Surrogate-model predictions

ML-HSE06 run on baddeleyite-type HfO2, C on O's site next to interstitial Co finished: binding energy evaluated at the host's own trapped hole's level = -3.38 eV
ML-predicted HSE06 run on 3C-SiC, O substituting for C paired with a Cr atom at an interstitial site finished: binding energy, neutral complex from neutral partners = 1.68 eV
ML-predicted HSE06 run on wurtzite gallium(III) nitride, pair made of Fe in an interstitial position and vanadium in an interstitial position finished: binding energy (positive if they attract) (Fermi level at mid-gap) = -0.23 eV
ML-estimated HSE06 run on zinc-blende AlAs, Na_Al-N_i complex (remark: shallow levels aren't counted) finished: (-1/-2) level measured from the valence band maximum = 1.41 eV
ML-HSE06 run on zinc-blende SiGe, complex of substitutional Cr on the Ge site and substitutional Be on the Si site at nearest-neighbour separation, an ordered alloy finished: binding energy (positive if they attract) (Fermi level at the valence band's top) = 1.63 eV
ML-estimated HSE06 run on crystalline InGaZnO4, with Ga and Zn ordered in rows, K substituting for In immediately neighbouring W occupying one In site (remark: shallow levels aren't counted) finished: transition level above valence band (+1/0) = 2.72 eV
estimated HSE06 run on diamond cubic Si (space group Fd-3m), extra, interstitial silicon atom beside an yttrium atom occupying a silicon site (remark: shallow levels aren't counted) finished: thermodynamic charge transition level (+3/+1) from the valence band = 0.19 eV
estimated HSE06 run on wurtzite AlN (space group P63mc), nearest-neighbour pair of Ti at a site normally held by Al and a single Se atom replacing N (remark: shallow levels aren't counted) finished: +2/+1 thermodynamic level below the CBM = 2.94 eV
ML-estimated HSE06 run on α-Al2O3, missing O atom beside substitutional Fe on the Al sublattice (remark: shallow levels aren't counted) finished: transition level above valence band (+1/0) = 3.71 eV
surrogate HSE06 run on m-ZrO2, complex of As in place of one Zr atom and an extra, interstitial Cr atom finished: stabilization energy of the pair in As_Zr(-1) + Cr_i(+1) → As_Zr–Cr_i(0) = 1.19 eV
ML-estimated HSE06 run on bixbyite In2O3 (space group Ia-3), nearest-neighbor pair of a Mn interstitial and Ca at an In site finished: stabilization energy of the pair in Ca_In(-1) + Mn_i(+1) → Ca_In–Mn_i(0) = 0.82 eV
surrogate r2SCAN run on TaN (space group P-6m2), La_N with a neighbouring V_N, WC-type finished: migration barrier = 4.56 eV
ML-estimated r2SCAN run on litharge-type SnO, +2 state of mobile interstitial Hf finished: migration barrier = 1.23 eV
ML-estimated r2SCAN run on ZrSiO4, mobile interstitial La with charge +3, zircon-type finished: energy barrier for diffusion (excluding formation) = 1.27 eV
ML-predicted HSE06 run on diamond-cubic Ge (space group Fd-3m), extra Be atom between lattice sites immediately neighbouring F occupying one Ge site finished: complex binding energy, F_Ge(0) + Be_i(+2) → F_Ge–Be_i(+2) = 1.86 eV